# Predictions of a model fitted to DFT for possibly hypothetical materials

At the ML-r2SCAN+rVV10 level, triclinic N8H6ClI in P1 shows an E(VB) − E(VB−1) of 0.076 eV.
According to ML-r²SCAN, orthorhombic SnIn5Y12 in Immm has a D(EF) of 0.584 per eV per atom.
According to ML-r2SCAN+U, triclinic Tl2Te3MoO12 in P-1 has a splitting between the lowest CB and the next like-spin CB of 0.06 eV.
According to ML-r2SCAN + spin-orbit coupling, rhombohedral YLu3K4S8 in R-3m has a r2SCAN+SOC band gap of 2.53 eV.
At the ML-r²SCAN level, the (010) facet of monoclinic Cu2Pd3Se in P2/m shows a mean in-plane tensile surface stress of 1.65 N/m.
At the ML-r²SCAN level, orthorhombic Zn5Co5Y2 in Pmmm shows a spectral width of the indefinite-permittivity range of 0.000 eV.
According to ML-r²SCAN, tetragonal YCrGaO6 in P42nm has a Poisson's ratio (μ) of 0.345.
According to ML-r²SCAN, tetragonal Nb4AlGe4Pt3 in P4/nmm has a phonon contribution to the Helmholtz free energy (T = 200 K) of 11.3 meV per atom.
According to ML-r²SCAN, trigonal barium fluoride in P3121 (temp. 300 K) has a κL at 100 nm grain size of 1.45 W/m-K.
At the ML-r²SCAN level, Ta6CoMo in I4/mmm shows a lowest plasma frequency ωp of 3.65 eV.
At the ML-r²SCAN level, Sc3CuAl3Si2 in P-62m shows a mean atomic volume of 16.7 A^3/atom.
According to ML-r²SCAN, Ba2Au4Mo3Bi in R3m has an interband imaginary permittivity ε″ at 5 eV of 6.95.